monolayer WSSe (Se side down)/Sn(100) interface by ML-r2SCAN+rVV10 with HSE06 band edges (remark: this method failed a lab check) => electron barrier height 1.04 eV
monolayer WSi2N4/IrTe2 interface by ML-r2SCAN+rVV10 with HSE06 band edges (remark: this method failed a lab check) => electron barrier height 1.99 eV
monolayer HfSe2/Sc(0001) interface by ML-r2SCAN+rVV10 with HSE06 band edges (remark: this method failed a lab check) => electron barrier height 0.16 eV
monolayer antimonene/AuAl2(111) interface by ML-r2SCAN+rVV10 with HSE06 band edges (remark: this method failed a lab check) => electron barrier height 0.73 eV
monolayer phosphorene/Re(0001) interface by ML-r2SCAN+rVV10 with HSE06 band edges (remark: this method failed a lab check) => electron barrier height 0.54 eV
monolayer α-In2Se3 (octahedral In down) on Pd(111) by ML-r2SCAN+rVV10 with HSE06 band edges (remark: this method failed a lab check) => electron barrier height -0.20 eV
monolayer PdSe2/NiSi2(110) interface by ML-r2SCAN+rVV10 with HSE06 band edges (remark: this method failed a lab check) => electron barrier height 0.96 eV
monolayer MoSSe (Se side down)/Nb2CS2 interface by ML-r2SCAN+rVV10 with HSE06 band edges (remark: this method failed a lab check) => electron barrier height 1.73 eV
monolayer WSSe (Se side down)/Tl(0001) interface by ML-r2SCAN+rVV10 with HSE06 band edges (remark: this method failed a lab check) => electron barrier height 0.53 eV
monolayer GeS/Mo(110) interface by ML-r2SCAN+rVV10 with HSE06 band edges (remark: this method failed a lab check) => electron barrier height 1.04 eV
monolayer InSe/Pd(100) interface by ML-r2SCAN+rVV10 with HSE06 band edges (remark: this method failed a lab check) => electron barrier height 0.65 eV
monolayer GaTe/Pb(111) interface by ML-r2SCAN+rVV10 with HSE06 band edges (remark: this method failed a lab check) => electron barrier height 0.44 eV
monolayer GeSe/Co(0001) interface by ML-r2SCAN+rVV10 with HSE06 band edges (remark: this method failed a lab check) => electron barrier height 0.98 eV
monolayer SnSe on Rh(100) by ML-r2SCAN+rVV10 with HSE06 band edges (remark: this method failed a lab check) => electron barrier height 0.42 eV
monolayer WSSe (Se side down)/Rh(111) interface by ML-r2SCAN+rVV10 with HSE06 band edges (remark: this method failed a lab check) => electron barrier height 1.14 eV